FrGa(SeO4)2 (P-1) | ML-HSE06 hybrid DFT | predicted VBM–CBM gap 5.1 eV